Surrogate-model predictions

Within ML-HSE06, an As substitutional on Si neighboring an O substitutional on N in beta-Si3N4 is found to have a binding energy of the complex ((As_Si–O_N)^{×} from As_Si′ + O_N^{•}, > 0 is attractive) of 2.65 eV.
Within ML-estimated HSE06, a F substitutional on C neighboring an O substitutional on Si in 4H-SiC is found to have a binding energy of the complex ((F_C–O_Si)^{×} from F_C^{×} + O_Si^{×}, > 0 is attractive) of 3.73 eV.
A Sb substitutional on Ga neighboring a N vacancy in GaN was studied in surrogate HSE06, where its binding energy of the complex ((Sb_Ga–V_N)^{•••} from Sb_Ga^{••} + V_N^{•}, > 0 is attractive) equals -0.32 eV.
Within estimated HSE06, a Cu substitutional on Mg neighboring an I substitutional on O in MgO is found to have a binding energy of the complex ((Cu_Mg–I_O)^{×} from Cu_Mg′ + I_O^{•}, > 0 is attractive) of 1.56 eV.
A Fe substitutional on Si neighboring a Ta substitutional on Si in zircon-type HfSiO4 was studied in ML-estimated HSE06, where its binding energy of the complex ((Fe_Si–Ta_Si)^{×} from Fe_Si′ + Ta_Si^{•}, > 0 is attractive) equals 0.46 eV.
Within ML-estimated HSE06, N on O's site next to Sc on Hf's site in monoclinic HfO2 in P21/c is found to have a binding energy of the complex ((N_O–Sc_Hf)^{•} from N_O^{••} + Sc_Hf′, > 0 is attractive) of 0.81 eV.
An Al substitutional on Ga neighboring Ni at an interstitial site in GaP was studied in estimated HSE06, where its binding energy of the complex ((Al_Ga–Ni_i)^{••} from Al_Ga^{×} + Ni_i^{••}, > 0 is attractive) equals 0.01 eV.
N on O's site next to Zn on Sc's site in cubic Sc2O3 in Ia-3 was studied in surrogate HSE06, where its binding energy of the complex ((N_O–Zn_Sc)′ from N_O^{×} + Zn_Sc′, > 0 is attractive) equals 0.45 eV.
Co at an interstitial site neighboring O at an interstitial site in Si was studied in estimated HSE06, where its binding energy of the complex (Fermi level in the middle of the gap, > 0 is attractive) equals 0.41 eV.
A Sr substitutional on Ga neighboring an O interstitial in InGaZnO4 in P2/m (chemically ordered alloy) was studied in estimated HSE06, where its binding energy of the complex (Fermi level at the conduction band minimum, > 0 is attractive) equals -0.1 eV.
Within ML-estimated HSE06, a Cu substitutional on Al neighboring a Se substitutional on O in α-Al2O3 is found to have a binding energy of the complex (neutral pair from neutral constituents, > 0 is attractive) of 2.3 eV.
Within estimated HSE06, a Ca substitutional on Zr neighboring Co at an interstitial site in m-ZrO2 is found to have a binding energy of the complex ((Ca_Zr–Co_i)′′′ from Ca_Zr′′ + Co_i′, > 0 is attractive) of 0.1 eV.
Within surrogate HSE06, Te on O's site next to Zr on Si's site in alpha-quartz SiO2 in P3221 is found to have a binding energy of the complex ((Te_O–Zr_Si)^{••} from Te_O^{••} + Zr_Si^{×}, > 0 is attractive) of 1.97 eV.
Within ML-predicted HSE06, a Cu substitutional on Ga neighboring a Ti substitutional on Ga in beta-Ga2O3 in C2/m is found to have a binding energy of the complex (Fermi level in the middle of the gap, > 0 is attractive) of 0.67 eV.
Within estimated HSE06, a Ba substitutional on Al neighboring a C substitutional on Al in AlN is found to have a binding energy of the complex (Fermi level at the valence band maximum, > 0 is attractive) of 0.84 eV.
Within ML-HSE06, a Ti vacancy neighboring K at an interstitial site in rutile (TiO2) is found to have a binding energy of the complex ((V_Ti–K_i)′′ from V_Ti′′′ + K_i^{•}, > 0 is attractive) of 0.98 eV.